A fitted model's guesses for known or invented materials (not simulated directly):

ML-r2SCAN meta-GGA gives NbPt4B2 [Cmmm] an ε″ (interband, 1.25 eV) of 34.
ML-r2SCAN meta-GGA gives rhombohedral Ba$_2$Pt$_6$GaSi [R$\bar{3}$m, #166] an ε″ (interband, 1.25 eV) of 22.
ML-r2SCAN meta-GGA gives rhombohedral Zn$_9$Ga$_2$Si$_4$Sn$_3$ [R3m, #160] an ε″ (interband, 1.25 eV) of 42.
ML-r2SCAN meta-GGA gives cubic Dy$_6$NbGe$_{10}$Pt$_4$ [Pm$\bar{3}$m, #221] an ε″ (interband, 1.25 eV) of 25.
ML-r2SCAN meta-GGA predicts that Y2CdSb [P21/m] has an ε″ (interband, 1.25 eV) of 13.
ML-r2SCAN meta-GGA gives monoclinic Sc$_6$As$_3$SeS$_2$ [C2/m, #12] an ε″ (interband, 1.25 eV) of 1.8.
ML-r2SCAN meta-GGA predicts that tetragonal HfFe$_3$Si$_5$ [I4/mmm, #139] has an ε″ (interband, 1.25 eV) of 21.
ML-r2SCAN meta-GGA predicts that monoclinic BPd$_2$Zn$_8$ [C2/m, #12] has an ε″ (interband, 1.25 eV) of 36.
ML-r2SCAN meta-GGA gives trigonal Ba$_4$Pt$_4$S$_7$N [P$\bar{3}$, #147] an ε″ (interband, 1.25 eV) of 3.0.
ML-r2SCAN meta-GGA predicts that tetragonal Sn$_2$AgAu$_5$ [I4/mmm, #139] has an ε″ (interband, 1.25 eV) of 29.
ML-r2SCAN meta-GGA predicts that monoclinic MnZrTaPd [C2/m, #12] has an ε″ (interband, 1.25 eV) of 38.
ML-r2SCAN meta-GGA predicts that V3FeAl2 [P4mm] has an ε″ (interband, 1.25 eV) of 29.
ML-r2SCAN meta-GGA gives La2Sb3GaAl4 [P-4m2] an ε″ (interband, 1.25 eV) of 30.
ML-r2SCAN meta-GGA predicts that Sc2PtPd [Fm-3m] has an ε″ (interband, 1.25 eV) of 9.
ML-r2SCAN meta-GGA gives triclinic SrGa$_3$Cu$_3$Au$_5$ [P1, #1] an ε″ (interband, 1.25 eV) of 38.
ML-r2SCAN meta-GGA predicts that orthorhombic Ba$_3$Y$_3$MgZn$_6$Rh$_4$ [Cmm2, #35] has an ε″ (interband, 1.25 eV) of 25.